# A fitted model's guesses for known or invented materials (not calculations)

ML-r2SCAN run on Hf4 Pd5 Si4 (space group P-43m, No. 215) finished: cohesive energy = 5.76 eV/atom
ML-r2SCAN run on Nb5 P4 Pt4 (space group I-4m2, No. 119) finished: reflectance (450 nm) = 49.5 %
ML-r2SCAN+rVV10 run on amorphous Zn32In32Sn26Ge10 oxide (remark: a learned potential made the glass) finished: mean bond length = 2.057 Å
ML-r2SCAN run on Rh5AuGa4 (space group P4/mmm) finished: interband ε2 (1.5 eV) = 22.7
ML-r2SCAN run on Al2 Mg1 S3 Te1 (space group P-1, No. 2) finished: hole polaron binding = 85 meV
ML-r2SCAN with HSE06 band edges run on Al1 In2 N3 (space group Cmc21, No. 36), hydrogen interstitial, at the allowed chemical potentials that minimize its formation energy (remark: further charges may be stable) finished: formation energy with Fermi level at valence band top (charge +1) = -0.40 eV
ML-r2SCAN run on Ge2 Nd2 Pt1 (space group I41/amd, No. 141) finished: states at Fermi level = 0.517 per eV per atom
ML-r2SCAN+rVV10 run on Ag1 F12 Nb2 (space group P-1, No. 2) finished: vibrational free energy (100 K) = 49.2 meV/atom